Surrogate-model predictions

formula	space group	system	theory	remark	result
rutile GeO2	P4_2/mnm	La_Ge–La_Ge	estimated DFT-HSE06	shallow levels aren't counted	acceptor ionization energy (-1/0) 1.09 eV
wurtzite GaN	P6_3mc	I_N–N_i	ML-predicted DFT-HSE06	shallow levels aren't counted	(+1/+2) thermodynamic transition level above the valence band edge 0.61 eV
In2O3	Ia-3	Zr migration by the interstitial mechanism, bixbyite, charge +2	ML-estimated DFT-r2SCAN	-	migration barrier 1.85 eV
tetragonal rutile O2Sn	-	K_Sn–Sb_Sn	estimated DFT-HSE06	-	E_bind (K_Sn^{-3} + Sb_Sn^{+1} -> (K_Sn-Sb_Sn)^{-2}, positive = bound) 1.31 eV
monoclinic ZrO2	P21/c	N on O's site next to interstitial vanadium (V, which isn't a vacancy)	ML-estimated DFT-HSE06	-	E_bind (EF at midgap, positive = bound) 1.19 eV
monoclinic HfO2	P21/c	vacancy of O next to interstitial N	ML-DFT-HSE06	shallow levels aren't counted	(+3/+4) thermodynamic transition level above the valence band edge 1.29 eV
corundum (Al2O3)	-	Be_Al–Zr_Al	ML-predicted DFT-HSE06	shallow levels aren't counted	(-2/-1) thermodynamic transition level above the valence band edge 7.78 eV
monoclinic Ga2O3	-	Al_Ga–N_i	surrogate DFT-HSE06	shallow levels aren't counted	acceptor ionization energy (-1/0) 2.82 eV